These calculated values have been blurred a little, so none is exact.

According to approximate HSE06, the binding energy (positive if they attract) (between neutral defects) for substitutional carbon on the nitrogen site complexed with substitutional hafnium on the aluminum site in AlN equals about 4.08 eV.
Entry for Fm-3m HfO2(111) on R-3m KLaO2(0001): approximate r²SCAN+rVV10 work of separation = 0.95 J/m².
Estimated conduction band offset (GaP less Si) for the interface of GaP on Si(001) (approximate r²SCAN): 0.4 eV.
Entry for 1L-PtSTe/1L-W0.5Mo0.5Se2 (remark: this method failed a lab check: barrier for holes): approximate r²SCAN+rVV10 with HSE06 band edges hole barrier from the lower sheet into the upper = about 0.1 eV.
For the binding energy (positive if they attract) (between neutral defects) of substitutional calcium on the hafnium site complexed with an interstitial copper atom in monoclinic HfO2 (P2_1/c) (remark: the host may rearrange around Ca_Hf(0)), approximate HSE06 yields 6.44 eV.
The approximate PBE0 data give the binding energy (positive if they attract) (C_O(-2) + Si_Hf(0) → C_O–Si_Hf(-2)) for substitutional carbon on the oxygen site complexed with substitutional silicon on the hafnium site in monoclinic HfO2 (P2_1/c) as about 1.1 eV.
Our approximate HSE06 with spin–orbit coupling estimate of the hole barrier from the first layer into the second for the AlSb0.5As0.5/GaSb0.6875As0.3125 interface, (001) orientation, at the in-plane lattice constant of InP is about -0.7 eV.
The approximate HSE06 transition level below conduction band (+3/+2) for substitutional chlorine on the oxygen site complexed with an oxygen vacancy defect in corundum (Al2O3) is about 4.64 eV.
The approximate r²SCAN+rVV10 with HSE06 band edges value of the hole barrier for WC(10-11)/Mg2Ge(111) (remark: this method failed a lab check: a barrier's change between two metals on one substrate) is about 0.92 eV.
The segregation energy (from the interior of Ge) for the GaAs/Ge(110) heterojunction with Sb replacing an interfacial Ge atom (1.46×10¹⁴/cm²), according to approximate r²SCAN, is 0.00 eV.
Method: approximate r²SCAN; property: valence band offset (Si0.5Ge0.5 less Si); structure: the Si0.5Ge0.5/Si(110) interface (remark: the alloy is an ordered stand-in); value: about 0.27 eV.
For the lowest energy found relative to the nearest pair (charge -1, 3.11 Å apart) of substitutional carbon on the nitrogen site complexed with substitutional titanium on the silicon site in beta-Si3N4 (P6_3/m), approximate r²SCAN yields about -0.52 eV.
In the approximate r²SCAN description of vacancy-mediated tantalum diffusion on the titanium sublattice in hcp Ti (P6_3/mmc), the vacancy formation energy is about 2.07 eV.
Within approximate r²SCAN, the lowest energy found relative to the nearest pair (charge -2, 4.8 Å apart) for Te on As's site next to a vacancy of In in CuAu-I ordered InGaAs2 (P-4m2, an ordered alloy) comes to about 0.5 eV.
For Ge(111) contacted by IrO2 (remark: this method failed its lab check), the electron barrier expected from approximate r²SCAN with HSE06 band edges is 0.67 eV.
For vacancy-mediated gold diffusion on the copper sublattice in Cu, approximate r²SCAN gives the activation energy of diffusion as about 1.87 eV.
